ML-r2SCAN meta-GGA gives Cu12ZnAl3 (P4/mmm) a bulk modulus of 151 GPa.
ML-HSE06 with spin–orbit coupling gives the interface of Hg0.625Zn0.375S with Zn0.75Cd0.25Se0.9375Te0.0625, pseudomorphic on GaAs(001) (remark: this method failed a lab check) an electron barrier from the first layer into the second of 1.00 eV.
ML-r2SCAN meta-GGA gives crystalline Pd3TiC4 on amorphous Al2O3 (remark: a learned potential made the glass) a unrelaxed work of separation of 1.49 J/m².
ML-r2SCAN meta-GGA gives orthorhombic BaCaS2O8 (112) (Pmmn) an ionization energy of 7.35 eV.